Source of all values: a machine-learned model estimating the named method's output, not calculations or measurements. Some random noise has been added.

The predicted complex binding energy (neutral pair from neutral constituents, energy released on pairing) for a Cu-for-Si substitution next to a Hf monovacancy in hafnon (hafnium silicate), using ML-estimated HSE06, is 1.2 eV.
If ML-estimated HSE06 is used for interstitial Hf next to interstitial Mn in zinc-blende AlAs (F-43m), the resulting binding energy Eb (energy cost of separating the pair) for neutral pair from neutral constituents is 1.4 eV.
Modelling an adsorbed Cu atom next to a single vanadium adatom in monolayer MoS2 with ML-estimated HSE06, one finds that the pair dissociation energy (energy needed to split the neutral pair into isolated neutral defects) is about 2.08 eV.
The E_bind for neutral pair from neutral constituents (energy released on pairing) that ML-estimated HSE06 assigns to the complex formed by an Y atom occupying a Ga lattice site and interstitial Na in gallium phosphide is 0.77 eV.
This section concerns the (Au_i + Cl_i) complex in cubic BAs (F-43m), whose binding energy of the complex for neutral pair from neutral constituents (positive means attraction) in ML-estimated HSE06 is 1.5 eV.
Modelling P at the O position complexed with the Li interstitial in monoclinic ZrO₂ (P2₁/c) with ML-estimated HSE06, one finds that the binding energy Eb (neutral pair from neutral constituents, positive if bound) is 2.44 eV.
The short answer is that the ML-estimated HSE06 binding energy Eb (neutral pair from neutral constituents, energy cost of separating the pair) for F on O's site next to Si on O's site in wurtzite BeO (P63mc) is 3.82 eV.
The predicted pair binding energy (energy of the isolated neutral defects minus that of the neutral pair) for the nearest-neighbour pair of a single Se vacancy and the Cu adatom in monolayer WSe2, using ML-estimated HSE06, is about 2.7 eV.
If you need the Eb (neutral defects, > 0 is attractive) for a v_O-Zn_La pair in rhombohedral AlLaO3, ML-estimated HSE06 gives about 3.99 eV.
Using ML-estimated HSE06, we find that the pairing energy (isolated defects minus complex) for neutral pair from neutral constituents for Hf<sub>i</sub>-S<sub>i</sub> in zinc-blende BN is about 4.37 eV.
When a single Sb atom replacing S with one W atom adsorbed on the sheet as its nearest neighbour in monolayer MoS2 is treated with ML-estimated HSE06, the pair binding energy (energy of the isolated neutral defects minus that of the neutral pair) is about 1.42 eV.
We report the ML-estimated HSE06 pairing energy for neutral pair from neutral constituents (positive means attraction) for the (Feᵢ–Cu(Mg)) defect complex in magnesium monoxide (MgO) as 6.1 eV.
The predicted binding energy Eb (> 0 is attractive) for neutral pair from neutral constituents for Va_N–Te_N in β-silicon nitride, using ML-estimated HSE06, is about 2.5 eV.
We consider a nearest-neighbor Ta<sub>i</sub>–Ni<sub>i</sub> pair in monoclinic hafnium oxide (No. 14), for which the ML-estimated HSE06 E<sub>b</sub> for neutral defects (energy released on pairing) is -0.4 eV.
The association energy (neutral defects, positive = bound) that ML-estimated HSE06 assigns to a missing zinc atom next to the aluminum interstitial in zinc-blende ZnS is about 7.6 eV.
The table lists the ML-estimated HSE06 binding energy Eb (> 0 is attractive) for neutral defects for a boron-for-aluminum substitution adjacent to a bromine-for-arsenic substitution in zinc-blende aluminium arsenide as about 0.8 eV.
